ML estimates for real and hypothetical materials:

Q: What does ML-r²SCAN give for Ag9BS6 (P1)?
A: The E_form is -0.2 eV/atom.